Rough figures, taken from calculations and perturbed at random.

Going by approximate HSE06, the E$_{bind}$ (neutral pair from neutral constituents, energy released on pairing) for substitutional tantalum on the zirconium site paired with substitutional magnesium on the zirconium site in monoclinic ZrO$_2$ (P2$_1$/c, #14) should be about 3.56 eV.
The segregation energy from bulk Al$_{0.25}$Ga$_{0.75}$As obtained with approximate r2SCAN for B substituting for Al or Ga at the Al$_{0.25}$Ga$_{0.75}$As/GaAs(001) interface (1.56×10¹⁴/cm²) is about -0.04 eV.
For the migration barrier along [0 1 0] of vacancy-assisted diffusion of substitutional boron on silicon sites in NiSi (Pnma, #62, orthorhombic), approximate r2SCAN yields 0.51 eV.
Entry for Fm-3m CdO(100) on I-42d SiO2(001): approximate r²SCAN+rVV10 with HSE06 band edges CBM of CdO relative to SiO$_2$ = -5.4 eV.
With approximate r2SCAN, the migration energy barrier E$_m$ parallel to the (1 0 0) plane for ruthenium hopping between interstitial positions in ZrO$_2$ (P2$_1$/c, #14, monoclinic, 1+ charge state, unpaired electrons: 1) is about 2.86 eV.
Estimated energy barrier for three-dimensional migration for silver hopping between interstitial positions in CaF$_2$ (Fm$\bar{3}$m, #225, fluorite-type, neutral charge state, unpaired electrons: 1) (approximate r2SCAN): about 1.04 eV.
Approximate HSE06 | O substituting for As or P at the In$_{0.5}$Ga$_{0.5}$P/GaAs(001) interface (1.56×10¹⁴/cm²) | segregation energy from bulk In$_{0.5}$Ga$_{0.5}$P | about 0.01 eV
The value we adopt for the approximate r²SCAN with HSE06 band edges φ$_{Bp}$ of the interface between CuSe$_2$ and AlGaN$_2$(000$\bar{1}$) (remark: this method failed its lab check) is about 1.06 eV.
The approximate r²SCAN (Ansatz, unrelaxed) number for the change in electron Schottky barrier height of the amorphous Ti$_{0.33}$(Si,Ge)0.67 contact to Si$_{0.5}$Ge$_{0.5}$ with Ge replaced by As at film site 5 (neighbouring atoms 5 Ti, 1 Ge and 1 Si, sample 2) is -0.1 eV.
According to approximate r2SCAN, the partition energy ΔE$_{part}$ (Si$_{0.5}$Ge$_{0.5}$ − Ge) for Cl as an interstitial at the interface of Si0.5Ge0.5 on Ge(001) (1.55×10¹⁴ per cm²) (remark: the alloy is an ordered stand-in) equals about -0.2 eV.
The approximate r2SCAN upper limit of the migration energy for three-dimensional diffusion for palladium hopping between interstitial positions in YF$_3$ (Pnma, #62, orthorhombic, neutral charge state) is 0.84 eV.
For P-3m1 SrMg2Bi2(0001) on P21/c NdS2(100) (remark: 4f levels left out), the VBM of SrMg$_2$Bi$_2$ relative to NdS$_2$ expected from approximate r²SCAN+rVV10 with HSE06 band edges is about 1.83 eV.
